Properties predicted by machine learning for materials that may not exist.

compound	space group	functional	predicted band gap [eV]
Hf4Mg2CN	P-3m1, No. 164	ML-r2SCAN	0.00
ScLa2Ca3Te6	C2/m, No. 12	ML-r2SCAN+rVV10	0.00